Machine-learning estimates, not calculations

Compound; Symmetry; Case; Method; Remark; Result
litharge-type SnO; -; F substituting for O next to one Fe atom in an interstitial position; surrogate HSE06; shallow levels aren't counted; location of ε(+3/+2) above the valence band edge 0.25 eV
α-Al2O3; -; Te_O substitutional defect and an empty O lattice site on neighbouring sites; surrogate HSE06; shallow levels aren't counted; +3/+2 level, VBM-referenced 1.16 eV
monoclinic ZrO2; -; one Ga atom in place of a host Zr atom paired with the Li-on-Zr substitution at nearest-neighbour distance; ML-estimated HSE06; shallow levels aren't counted; location of ε(-2/-4) above the valence band edge 2.16 eV
4H-SiC; -; complex of vanadium at an interstitial site and Ge at the C position; ML-estimated DFT-HSE06; shallow levels aren't counted; (+/0) charge transition level above the VBM 2.43 eV
hafnon, HfSiO4; -; Sb_Si-Y_Hf pair; ML-predicted HSE06; shallow levels aren't counted; transition level above valence band (+1/0) 0.05 eV
HfZrO4; Pc; Ga_Hf-Ge_Hf complex, an ordered alloy; ML-HSE06; shallow levels aren't counted; thermodynamic charge transition level (-3/-5) from the valence band 5.55 eV
low quartz (SiO2); -; nearest-neighbor pair of Sn replacing a Si atom and substitutional Ba on the Si sublattice; estimated HSE06; shallow levels aren't counted; -1/-2 level relative to the VBM 3.55 eV
cubic GaP; -; Se on P's site next to interstitial Cu; surrogate HSE06; shallow levels aren't counted; ε(+2/0) − E_V 1.43 eV
monoclinic HfO2; -; Li_i interstitial beside Re in place of one Hf atom; estimated HSE06; shallow levels aren't counted; (0/-1) level measured from the valence band maximum 4.6 eV
bixbyite In2O3; -; single N interstitial next to one Cl atom in place of a host O atom; ML-HSE06; shallow levels aren't counted; transition level for +2/0 relative to the VBM 1.49 eV
β-Si3N4; -; Ti on Si's site next to interstitial Mn; ML-HSE06; shallow levels aren't counted; transition level above valence band (-1/-2) 5.25 eV
beta-Ga2O3; -; nearest-neighbor pair of a N interstitial and a C atom occupying an O site; ML-estimated HSE06; shallow levels aren't counted; energy of the +4/+3 transition above the valence band top 1.02 eV